Estimated by a model fitted to DFT

[ML-estimated r²SCAN+rVV10] orthorhombic IrGe(001)/cubic MgS(100) junction (remark: this method failed a lab check: work of separation): W_sep = 0.72 J/m²
[ML-estimated r²SCAN+rVV10] body-centered tetragonal In(001)/antiperovskite K3OI(100) junction (remark: this method failed a lab check: work of separation): W_sep = 1.09 J/m²
[ML-estimated r²SCAN+rVV10] Cmce CoGe2(111) on Fm-3m Au(110): W_sep = 2.2 J/m²
[ML-estimated r²SCAN+rVV10] 6H SiC(0001)A/orthorhombic CaH2(001) junction: W_sep = 1.88 J/m²
[ML-estimated r²SCAN+rVV10] monoclinic HgCdO2(100)/trigonal CaIr2P2(10-10) junction: W_sep = 1.45 J/m²
[ML-estimated r²SCAN+rVV10] fcc Cu(110)/hexagonal ZrB2(11-20) junction: W_sep = 3.8 J/m²
[ML-estimated r²SCAN+rVV10] fcc Co(100)/fcc Cu(111) junction: W_sep = 3.59 J/m²
[ML-estimated r²SCAN+rVV10] P42/mnm SnO2(100) on R-3m KErS2(10-11): W_sep = 0.53 J/m²
[ML-estimated r²SCAN+rVV10] α-V3S(110)/tetragonal Mo5Si3(100) junction: W_sep = 4.19 J/m²
[ML-estimated r²SCAN+rVV10] hexagonal BaAg5(11-21)/orthorhombic Cu3Sn(001) junction: W_sep = 1.62 J/m²
[ML-estimated r²SCAN+rVV10] orthorhombic Y4C5(010)/zircon-type YVO4(100) junction (remark: this method failed a lab check: work of separation): W_sep = 2.26 J/m²
[ML-estimated r²SCAN+rVV10] rhombohedral PdCoO2(01-12)/hexagonal Re(10-10) junction: W_sep = 3.18 J/m²
[ML-estimated r²SCAN+rVV10] cubic SrTl(111)/orthorhombic CaAg(001) junction: W_sep = 1.35 J/m²
[ML-estimated r²SCAN+rVV10] Fm-3m Tl2PtCl6(111) on Fm-3m Cs2PtCl6(111): W_sep = 0.3 J/m²
[ML-estimated r²SCAN+rVV10] hexagonal TaSi2(10-11)/rhombohedral CaMgC2O6(10-14) junction (remark: this method failed a lab check: work of separation): W_sep = 0.62 J/m²
[ML-estimated r²SCAN+rVV10] rhombohedral KErTe2(0001)/fluorite CaF2(111) junction: W_sep = 0.21 J/m²
[ML-estimated r²SCAN+rVV10] pyrochlore Bi2Ir2O7(110)/X1-La2SiO5(100) junction (remark: this method failed a lab check: work of separation): W_sep = 1.08 J/m²
[ML-estimated r²SCAN+rVV10] hexagonal Hf(10-10)/orthorhombic ZnSb(001) junction (remark: this method failed a lab check: work of separation): W_sep = 2.36 J/m²
[ML-estimated r²SCAN+rVV10] Pm-3n Mo3Ge(100) on Fm-3m ScAs(100): W_sep = 2.04 J/m²
[ML-estimated r²SCAN+rVV10] ZrSi2-type HfGe2(010)/monoclinic ZrTe3(001) junction: W_sep = 1.2 J/m²
[ML-estimated r²SCAN+rVV10] rhombohedral BaGeF6(01-12)/rocksaline MgMoN2(10-12) junction: W_sep = 0.84 J/m²
[ML-estimated r²SCAN+rVV10] Cmcm LaRh(001) on Fm-3m NaCl(100) (remark: this method failed a lab check: work of separation): W_sep = 0.43 J/m²
[ML-estimated r²SCAN+rVV10] orthorhombic NiGe(101)/cubic MgPd(110) junction: W_sep = 2.57 J/m²
[ML-estimated r²SCAN+rVV10] cubic DyH2(111)/monoclinic Cu2SiS3(010) junction (remark: this method failed a lab check: work of separation): W_sep = 1.46 J/m²
[ML-estimated r²SCAN+rVV10] Fm-3m NdTe(100) on Pnma Sr3SiO(010) (remark: this method failed a lab check: work of separation): W_sep = 0.82 J/m²
[ML-estimated r²SCAN+rVV10] tetragonal BaNb4O6(001)/trigonal Se(10-10) junction (remark: this method failed a lab check: work of separation): W_sep = 0.89 J/m²
[ML-estimated r²SCAN+rVV10] hexagonal Sc5Ge3(10-10)/tetragonal TaMoN(001) junction: W_sep = 2.15 J/m²
[ML-estimated r²SCAN+rVV10] Ba(110) on Al2O3(100) (β-gallia type) (remark: this method failed a lab check: a work of adhesion's change between two substrates): W_sep = 0.48 J/m²
[ML-estimated r²SCAN+rVV10] hexagonal Hf(0001)/δ-NbN(100) junction: W_sep = 3.87 J/m²
[ML-estimated r²SCAN+rVV10] rhombohedral RbSmO2(0001)/hexagonal MoS2(0001) junction: W_sep = 0.32 J/m²
[ML-estimated r²SCAN+rVV10] Pd(111) on CrB-type YSi(010) (remark: this method has passed no lab check, and failed one on pairs that react): W_sep = 3.59 J/m²
[ML-estimated r²SCAN+rVV10] cubic TiN(100)/cubic FeNi3(110) junction: W_sep = 2.57 J/m²